Estimates from a network trained on simulations (not simulated directly):

[ML-r2SCAN meta-GGA] W with Mg in solid solution (750 K): free energy change per solute atom on segregation from the bulk to grain boundaries = -0.7 eV
[ML-r2SCAN meta-GGA] Cu with Rh in solid solution (650 K): free energy change per solute atom on segregation from the bulk to grain boundaries = -0.1 eV
[ML-r2SCAN meta-GGA] W with Cr in solid solution (750 K): free energy change per solute atom on segregation from the bulk to grain boundaries = -0.6 eV
[ML-r2SCAN meta-GGA] Cr impurity in HCP Co at T = 750 K: free energy change per solute atom on segregation from the bulk to grain boundaries = -0.2 eV
[ML-r2SCAN meta-GGA] N in Cu at 700 K: free energy change per solute atom on segregation from the bulk to grain boundaries = -0.6 eV
[ML-r2SCAN meta-GGA] Ag with O in solid solution (450 K): free energy change per solute atom on segregation from the bulk to grain boundaries = -0.4 eV
[ML-r2SCAN meta-GGA] Ru with Ta in solid solution (600 K): free energy change per solute atom on segregation from the bulk to grain boundaries = -0.3 eV
[ML-r2SCAN meta-GGA] W with B in solid solution (700 K): free energy change per solute atom on segregation from the bulk to grain boundaries = -3.4 eV
[ML-r2SCAN meta-GGA] V in Ta at 600 K: free energy change per solute atom on segregation from the bulk to grain boundaries = -0.4 eV
[ML-r2SCAN meta-GGA] Ag with Pb in solid solution (750 K): free energy change per solute atom on segregation from the bulk to grain boundaries = -0.3 eV
[ML-r2SCAN meta-GGA] Y in Ti at 650 K: free energy change per solute atom on segregation from the bulk to grain boundaries = -0.3 eV
[ML-r2SCAN meta-GGA] Al with N in solid solution (650 K): free energy change per solute atom on segregation from the bulk to grain boundaries = -0.3 eV
[ML-r2SCAN meta-GGA] Cu with O in solid solution (500 K): free energy change per solute atom on segregation from the bulk to grain boundaries = -0.9 eV
[ML-r2SCAN meta-GGA] Li in Al at 450 K: free energy change per solute atom on segregation from the bulk to grain boundaries = -0.2 eV
[ML-r2SCAN meta-GGA] Re in Mo at 550 K: free energy change per solute atom on segregation from the bulk to grain boundaries = -0.3 eV
[ML-r2SCAN meta-GGA] Pt in Ti at 800 K: free energy change per solute atom on segregation from the bulk to grain boundaries = -0.4 eV
[ML-r2SCAN meta-GGA] Cu with Mn in solid solution (800 K): free energy change per solute atom on segregation from the bulk to grain boundaries = -0.2 eV
[ML-r2SCAN meta-GGA] Cu with In in solid solution (900 K): free energy change per solute atom on segregation from the bulk to grain boundaries = -0.5 eV
[ML-r2SCAN meta-GGA] Co with O in solid solution (550 K): free energy change per solute atom on segregation from the bulk to grain boundaries = -1.0 eV
[ML-r2SCAN meta-GGA] Cu with Ga in solid solution (750 K): free energy change per solute atom on segregation from the bulk to grain boundaries = -0.2 eV
[ML-r2SCAN meta-GGA] Al with W in solid solution (750 K): free energy change per solute atom on segregation from the bulk to grain boundaries = -0.3 eV
[ML-r2SCAN meta-GGA] Al with Ca in solid solution (800 K): free energy change per solute atom on segregation from the bulk to grain boundaries = -1.1 eV
[ML-r2SCAN meta-GGA] Au with Zr in solid solution (700 K): free energy change per solute atom on segregation from the bulk to grain boundaries = -0.2 eV
[ML-r2SCAN meta-GGA] Co with Ge in solid solution (600 K): free energy change per solute atom on segregation from the bulk to grain boundaries = -0.3 eV
[ML-r2SCAN meta-GGA] In in Rh at 650 K: free energy change per solute atom on segregation from the bulk to grain boundaries = -0.5 eV
[ML-r2SCAN meta-GGA] Al with Cl in solid solution (850 K): free energy change per solute atom on segregation from the bulk to grain boundaries = -1.4 eV
[ML-r2SCAN meta-GGA] Ta with Hg in solid solution (750 K): free energy change per solute atom on segregation from the bulk to grain boundaries = -0.5 eV
[ML-r2SCAN meta-GGA] Pd with N in solid solution (450 K): free energy change per solute atom on segregation from the bulk to grain boundaries = -0.4 eV
[ML-r2SCAN meta-GGA] Ni with N in solid solution (850 K): free energy change per solute atom on segregation from the bulk to grain boundaries = -0.8 eV
[ML-r2SCAN meta-GGA] W with Y in solid solution (550 K): free energy change per solute atom on segregation from the bulk to grain boundaries = -1.9 eV
[ML-r2SCAN meta-GGA] Ru with La in solid solution (800 K): free energy change per solute atom on segregation from the bulk to grain boundaries = -1.6 eV
[ML-r2SCAN meta-GGA] Pd with Tl in solid solution (450 K): free energy change per solute atom on segregation from the bulk to grain boundaries = -0.3 eV